Machine-learning estimates, not calculations

formula  symmetry  case  theory  migration energy [eV]
Y3Al5O12  Ia-3d  chlorine hopping via vacancies, garnet, on O's site, paired with a vacancy of O, charge +1  ML-predicted r2SCAN  3.5